Learned estimates of DFT results for possibly hypothetical materials:

Within an ML model of a learned potential, amorphous Ge95Ti5 oxynitride with 23% N is found to have a mass density (ρ) of 3.7 g/cm^3.
intermetallic BaCaPd$_4$In$_2$ (P-6m2, No. 187) was studied in ML-DFT (r2SCAN), where its bulk modulus B equals 56 GPa.
Within ML-HSE06 + SOC, the Al$_{0.5}$Ga$_{0.5}$As$_{0.3125}$P$_{0.6875}$–AlGaAs (Al content 87.5%) heterointerface grown on GaAs(110) (remark: this method failed a lab check) is found to have a CBO (Al$_{0.875}$Ga$_{0.125}$As − Al$_{0.5}$Ga$_{0.5}$As$_{0.3125}$P$_{0.6875}$) of 0.0 eV.
Within ML-r2SCAN+rVV10, PaHI$_6$ (C2/m, No. 12) is found to have a hole effective mass of 1.4 m₀.